Task: estimate the ML-r2SCAN+rVV10 result for ZnV₂Bi₄ (P2₁/m, no. 11).
Answer: heat of formation 0.01 eV per atom

Task: estimate the ML-r2SCAN meta-GGA result for Rb₂Mg₃Cr₃Mo₃O₁₆ (P3̄m1, no. 164).
Answer: clamped-ion dielectric permittivity ε(∞) 3.91

Task: estimate the ML model of the study of adsorption in HSE06+D4 (starting from r2SCAN's structures) result for ZrW₂Rh(112) (P4̄m2, no. 115).
Answer: hydrogen adsorption energy E_ads at the HSE06-D4 level -1.21 eV

Q: What does ML-r2SCAN meta-GGA give for Ca2GaSbO6 (P21/c)?
A: The isotope-pure κph at T = 300 K, averaged over directions (BTE, r2SCAN) is 6.5 W m⁻¹ K⁻¹.

Task: estimate the ML-r2SCAN+rVV10 result for Al₀.₈Sr₀.₂O₁.₄ glass (remark: a learned potential made the glass).
Answer: density (d) 3.36 g/cm^3

Q: What does ML-r2SCAN meta-GGA give for the V_{O}⁰ defect in TiSn₂O₄ (P4₂/mbc, no. 135) (O-rich chemical potentials)?
A: The formation enthalpy is 4.43 eV.

Task: estimate the ML model of the study of adsorption in HSE06+D4 (starting from r2SCAN's structures) result for iridium(0001) (P6₃/mmc, no. 194).
Answer: fluorine adsorption energy E_ads at the HSE06-D4 level 0.32 eV

Task: estimate the ML-r2SCAN+rVV10 result for disodium oxide(010) (C2, no. 5).
Answer: surface energy γ 0.55 J m⁻²

Q: What does ML-r2SCAN meta-GGA give for Ba₆Mg₃₂Cd₁₆Pd₃ (Cmc2₁, no. 36)?
A: The heat of formation is -0.23 eV per atom.

Task: estimate the ML-r2SCAN+rVV10 result for Cu₃SeS(112̄0) (P6₃mc, no. 186).
Answer: surface energy γ 0.49 J m⁻²

Q: What does ML-r2SCAN meta-GGA give for La₃Y₃AlCu₄Ru₃ (P31m, no. 157)?
A: The heat of formation is -0.28 eV per atom.

Q: What does ML-r2SCAN+rVV10 give for C₁₂H₄₄N₄O₁₆P₄ (P1̄, no. 2)?
A: The bulk elastic modulus is 21.1 GPa.

Task: estimate the ML-r2SCAN with HSE06 band edges result for the 4H-SiC (0001̄)/ErGa₃ interface (remark: this method failed a lab check; 4f levels left out).
Answer: Schottky barrier height for electrons 2.27 eV

Q: What does ML-HSE06 + SOC give for Zn0.9375Mg0.0625Se/GaAs0.9375Sb0.0625 on GaAs(001) (remark: this method failed a lab check)?
A: The valence band discontinuity ΔEv (positive if higher in the first layer) is -1.07 eV.

Q: What does ML-DD-RSH-CAM with spin-orbit coupling give for HgBr2 (Cmc21)?
A: The estimated bandgap energy is 4.05 eV.

Task: estimate the ML-r2SCAN+rVV10 result for Zn₀.₇₃Lu₀.₂₂Ti₀.₀₅O₁.₁₆ glass (remark: a learned potential made the glass).
Answer: E_form -2.20 eV per atom